Surrogate-model predictions

{"formula": "zincblende BN", "case": "B-site Sc paired with interstitial vanadium", "xc": "ML-predicted HSE", "remark": "shallow levels aren't counted", "E(+3/+2) - E_VBM [eV]": 1.09}
{"formula": "B1 MgO", "case": "Al_Mg–Sn_Mg", "xc": "estimated HSE", "remark": "shallow levels aren't counted", "E(+3/+1) - E_VBM [eV]": 4.12}
{"formula": "monoclinic hafnium zirconium oxide (HfZrO₄)", "sg": "Pc, #7", "case": "As_Hf–Te_O, an ordered alloy", "xc": "ML-predicted HSE", "remark": "shallow levels aren't counted", "E(+5/+3) - E_VBM [eV]": 1.19}
{"formula": "InGaZnO4", "sg": "P2/m", "case": "Fe on Ga's site next to Sc on Ga's site, an ordered alloy", "xc": "ML-predicted HSE", "remark": "shallow levels aren't counted", "acceptor ionization energy (0/-1) [eV]": 2.74}
{"formula": "wurtzite AlN", "case": "C_N–Zn_Al", "xc": "surrogate HSE", "remark": "shallow levels aren't counted", "E(+2/0) - E_VBM [eV]": 1.11}
{"formula": "θ-Al₂O₃", "sg": "C2/m, #12", "case": "Nb_Al–Sb_Al", "xc": "ML-estimated HSE", "remark": "shallow levels aren't counted", "E(+2/+1) - E_VBM [eV]": 3.3}
{"formula": "monoclinic HfO₂", "case": "As_Hf–Ta_Hf", "xc": "estimated HSE", "remark": "shallow levels aren't counted", "E(-3/-4) - E_VBM [eV]": 5.65}
{"formula": "diamond cubic Si", "sg": "Fd-3m", "case": "S on Si's site next to interstitial Mn", "xc": "surrogate HSE", "remark": "shallow levels aren't counted", "E(+2/+1) - E_VBM [eV]": 0.12}
{"formula": "monoclinic Ga₂O₃", "case": "Na_Ga–Te_O", "xc": "estimated HSE", "remark": "shallow levels aren't counted", "E(0/-2) - E_VBM [eV]": 2.58}
{"formula": "bixbyite Y₂O₃", "case": "As_O–Sn_Y", "xc": "estimated HSE", "remark": "shallow levels aren't counted", "E(0/-2) - E_VBM [eV]": 4.39}
{"formula": "2H-MoS2", "sg": "P63/mmc", "case": "Al on Mo's site next to interstitial Fe", "xc": "ML-HSE", "remark": "shallow levels aren't counted", "acceptor ionization energy (0/-1) [eV]": 0.14}
{"formula": "4H-SiC", "sg": "P63mc", "case": "Al on Si's site next to F on C's site", "xc": "ML-estimated HSE", "remark": "shallow levels aren't counted", "E(+2/0) - E_VBM [eV]": 1.56}